NiCoIn5 (#123) | ML-DFT (r2SCAN) | −Re(ε)/Im(ε) at a wavelength of 633 nm: 0.11
Mg4In3Ga4 (#12) | ML-DFT (r2SCAN) | −Re(ε)/Im(ε) at a wavelength of 633 nm: 1.27
TiPdZn2 (#65) | ML-DFT (r2SCAN) | −Re(ε)/Im(ε) at a wavelength of 633 nm: 0.26
Ru4AuZn3 (#25) | ML-DFT (r2SCAN) | −Re(ε)/Im(ε) at a wavelength of 633 nm: 0.15
Mn2CuB (C2/m) | ML-DFT (r2SCAN) | −Re(ε)/Im(ε) at a wavelength of 633 nm: 0.08
La2AgGa (P4/mmm) | ML-DFT (r2SCAN) | −Re(ε)/Im(ε) at a wavelength of 633 nm: 0.24
TiCo4Rh (#216) | ML-DFT (r2SCAN) | −Re(ε)/Im(ε) at a wavelength of 633 nm: 0.19
Na2Pd3Sn5 (#36) | ML-DFT (r2SCAN) | −Re(ε)/Im(ε) at a wavelength of 633 nm: 0.29